The numbers that follow are not calculations or measurements: all are machine-learned estimates of what the specified method would give. Some random noise has been added.

The surrogate HSE06 prediction for the neutral binding energy (referenced to the two isolated neutral defects, positive if pairing is favoured) of the nearest-neighbour configuration of the Fe_i defect and Cr at an interstitial site in bulk hexagonal BN is about 1.83 eV.
The surrogate HSE06 value of the pair binding strength (energy by which the neutral pair lies below its separate neutral constituents) for one Ru atom in an interstitial position and vanadium substituting for N on neighbouring sites in orthorhombic Si2N2O is about 2.8 eV.
Next is Si occupying one Al site with one S atom in an interstitial position as its nearest neighbour in α-Al2O3, where surrogate HSE06 puts the complex binding energy (sum of the two neutral formation energies minus that of the neutral pair) at 4.7 eV.
Surrogate HSE06 puts the defect-pair binding energy for tetragonal SrTiO3 with a single O vacancy sitting right next to an extra Ta atom between lattice sites (remark: all defects neutral) at about 0.7 eV.
